- Ag2ZnSbSe4 (space group I-42m): ML-r2SCAN+rVV10 incompressibility 53 GPa
- Ga0.75In0.25As–AlP0.3125As0.6875 heterointerface on AlSb(001): ML-HSE06 + SOC (remark: this method failed a lab check) ΔEc (AlAs0.6875P0.3125 relative to In0.25Ga0.75As) 0.54 eV
- amorphous Si62C38 at 2.310 g/cm³: ML-r2SCAN+rVV10 (remark: a learned potential made the glass) formation energy 0.33 eV/atom
- Ge2TeS (space group Cm): ML-r2SCAN and r2SCAN+rVV10 optical dielectric constant 21.5
- non-crystalline Ga-doped GeO2 (10 cation % Ga): ML-r2SCAN+rVV10 (remark: a learned potential made the glass) tensile modulus 44.3 GPa
- Cs2Li14Pb3O14 (space group Immm, orthorhombic), substitutional carbon on the oxygen site (CO), in the growth regime where the defect forms most readily: ML-r2SCAN with HSE06 band edges (remark: further charges may be stable) midgap formation energy 6.62 eV
- Sc(0001) contact to monolayer BiOBr: ML-r2SCAN+rVV10 unrelaxed work of adhesion 1.64 J/m^2
- SrNi3Ga2 (space group P6/mmm, hexagonal): ML-r²SCAN plasma frequency 4.50 eV